Learned estimates of DFT results for materials that may not exist

Compound & Space group & System & Functional & Remark & Result \\
\hline
Ba3TiSn2O9 & P-3m1 & at 300 K & ML-DFT (r2SCAN) & - & ρc_v 2.48 MJ/(m³ K) \\
intermetallic CeYCo4(01-12) slab & R-3c, No. 167 & - & ML-DFT (r2SCAN) & - & azimuthally averaged tensile surface stress 1.80 N/m \\
tin tantalum fluoride Sn2TaF9 & P-3m1, No. 164 & - & ML-r²SCAN+rVV10 & - & energy offset between the first and second valence bands 0.647 eV \\
intermetallic ScTiAu & P6_3/mmc, No. 194 & - & ML-DFT (r2SCAN) & - & atomisation energy per atom including spin-orbit effects 4.61 eV/atom \\
O6H5AgN2S & P2_12_12_1, No. 19 & - & ML-r²SCAN+rVV10 shifted to the HSE06 gap & - & refractive index at a wavelength of 589 nm 1.68 \\
Cu3TeS3Cl & R3m, No. 160 & - & ML-DFT (r2SCAN) & - & ωLO,max 357 cm-1 \\
HfZr2Cu3Ni6B3 & Imm2, No. 44 & - & ML-DFT (r2SCAN) & - & stiffness matrix element C12 140 GPa \\
intermetallic Sc8Ga2Mg & Immm, No. 71 & - & ML-DFT (r2SCAN) & - & root-mean-square Fermi velocity 1.78 ×10⁵ m/s \\
SrCaCuSb & F-43m & - & ML-r²SCAN+rVV10 and r²SCAN & - & electron Fröhlich coupling constant 0.206 \\
barium manganese oxide BaMnO2 & Pna2_1, No. 33 & - & ML-DFT (r2SCAN) & - & net magnetic moment μ 0.000 μB per atom \\
rhodium tin telluride Rh4Sn3Te & Pm, No. 6 & - & ML-DFT (r2SCAN) & - & ε2 at 633 nm 21.9 \\
palladium aluminum germanide Pd3Al4Ge3 & Im-3m, No. 229 & - & ML-DFT (r2SCAN) & - & modulus of elasticity in tension 78 GPa \\
intermetallic Ba2PdAl4Sn3 & P-4m2, No. 115 & - & ML-DFT (r2SCAN) & - & volume-normalized absorption cross section of a small nanosphere in water (700–1350 nm) 5.01 μm²/μm³ \\
copper zirconium telluride Cu2ZrTe3 & C2/m, No. 12 & F atom occupying a Te lattice site (F_Te), in the growth that favours it most & ML-r²SCAN+rVV10 with HSE06 band edges & further charges may be stable & formation energy at the VBM for charge state 0 1.89 eV \\
Mo(SeO4)(OH) & P2_1/c, No. 14 & at 300 K & ML-DFT (r2SCAN) & - & phononic thermal diffusivity 1.07 mm²/s \\
Ba3Mg2Ti8N2O18 & Pmc2_1, No. 26 & - & ML-DFT (r2SCAN) & - & electron DOS effective mass 3.3 m0 \\